We used a machine-learned model to estimate what the named method would give for every value below; these are not calculations or measurements. Some random noise has been added.

Q: What is the surrogate HSE06 overall cluster binding energy (all species neutral, positive when more stable than the fully separated parts) for a vacancy decorated with one Te and three Ga on adjacent substitutional sites in Ge (Fd-3m)? A: 4.4 eV.
The interstitial detachment energy (cost of moving the added interstitial far from the cluster, all species neutral) obtained with surrogate HSE06 for the complex formed when a single Ru interstitial joins a vacant site bordered by two Se in substitutional positions in silicon is about 1.7 eV.
Our surrogate HSE06 estimate of the pairwise binding energy for the Re-on-Si substitution next to the Sc_Si substitutional defect in SiGe (F-43m) (remark: all defects neutral) is 0.6 eV.
Result for a monovacancy with one Al substituted in its first shell in silicon with the Ru_i defect attached (remark: all defects neutral), surrogate HSE06 level, stepwise interstitial binding energy: 3.59 eV.
The predicted pair binding energy (energy of the isolated neutral defects minus that of the neutral pair) for a defect pair in SiGe (F-43m) with the O_Si substitutional defect next to an interstitial Au atom, using surrogate HSE06, is 2.3 eV.
Turning to an interstitial Ta atom held at the dopant-decorated vacancy Ga2V in Si, the surrogate HSE06 capture energy (drop in energy on adding one neutral interstitial to the neutral cluster) amounts to 2.66 eV.
Based on surrogate HSE06, the total binding energy (neutral cluster relative to all its separate neutral parts, positive if bound) for the dopant-decorated vacancy C2Ge2V in silicon is estimated at 1.97 eV.
In surrogate HSE06, the neutral-pair binding energy associated with the nearest-neighbour configuration of a single Au atom replacing Si and Ag at an interstitial site in silicon is about 1.3 eV.
